LaMnSiN [P4/nmm]; ML-r2SCAN; volume scaling exponent of the magnetic moment 1.00